Surrogate-model predictions for real and hypothetical materials (not first-principles results):

Crystal, Symmetry, Theory, Mean linear thermal expansion at 300 K by r2SCAN [10⁻⁶/K]
Ti₂AgC, "P6/mmm, no. 191", "ML-r²SCAN, quasi-harmonic to first order", 9.1
PtCo₈, "P2₁/c, no. 14", "ML-r²SCAN, quasi-harmonic to first order", 10.9
Mg₂RhGe, "R3m, no. 160", "ML-r²SCAN, quasi-harmonic to first order", 14.3
Li3TaO4, Pnma, "ML-r²SCAN, quasi-harmonic to first order", 15.1